Estimates, from a fitted model

Each compound, then its ML-estimated static relative permittivity
Ca₀.₀₅Al₃Pb₄.₉₅F₁₉: 24.4
Ca₀.₁₆Sr₀.₈₄MnO₃: 46.6
La₄BiNO₁₀: 20.1
Dy₀.₆Nd₀.₄TiNbO₆: 27.5
Sr₄NdB₃O₁₀: 11.0
Cu2O6SbSm: 13.7
CaDy₂CoO₅ (No. 62): 18.9
BiCrO₀.₁₅S₂.₈₅ (No. 62): 40.5
CrBiAgMoO8: 24.2
LaGdO₃: 28.3
Ca₂CrSbO₆: 15.3
YNbTiO6: 25.2
AgAuO2: 10.2
Sr₂Cu(ClS)₂: 11.0
Li₂SiNiO₄: 7.0
DyTiPS6: 15.8
Ba3Ni2O6: 15.0
Sc₂CF₂: 16.4
CuTi₀.₁₇Ge₁.₈₃Se₄: 13.3
Fm-3m Na0.8Li0.2Br: 7.3
RbTa₀.₁Nb₀.₉O₃: 64
BrF: 4.59
PrGeO₃: 16.1
Nd₃HfTi₃Nb₃O₂₀: 33.9
Rb₃TaCl₈O₂₄: 5.9
K₃Na₂CsTeO₆ (No. 9): 8.9
Sc₁.₈Tb₀.₂Se₃: 21.1
Sn₀.₁₆Ba₁.₈₄YNbCe₀.₀₁₆O₆.₀₃₂: 46.1
B2KNbO6: 11.5
BeAlSnO₄(OH): 9.3
R-3c La0.98Eu0.02AlO3: 25.3
S4N3: 5.8